Surrogate-model predictions

## tetragonal SrTiO3 (No. 140), pair made of a K-for-Ti substitution and a Na-for-Ti substitution
ML-DFT-HSE06 results
pair binding energy (isolated defects minus complex) for Fermi level at the host's own trapped hole's level: 1.11 eV

## HfO2 (Pca21), C on Hf's site next to Cd on Hf's site
estimated DFT-HSE06 results
pair binding energy (isolated defects minus complex) for neutral defects: 1.31 eV